A fitted model's guesses.

According to ML-r2SCAN+rVV10 with HSE06 band edges, phosphorene monolayer in contact with Os(0001) (remark: this method failed a lab check) has an n-type Schottky barrier of 0.45 eV.